Estimates from a network trained on simulations for materials that may not exist (not first-principles results)

Crystal & Functional & Remark & n-SBH [eV] \\
\hline
Ti$_2$AlC(0001) (P6$_3$/mmc)/titanium dioxide (100) (P4$_2$/mnm) & ML-r2SCAN+rVV10 with HSE06 band edges & this method failed a lab check & 0.5 \\
Pm-3m TmAu(110) on Fm-3m SrO(100) & ML-r2SCAN+rVV10 with HSE06 band edges & this method failed a lab check; 4f levels left out & 0.4 \\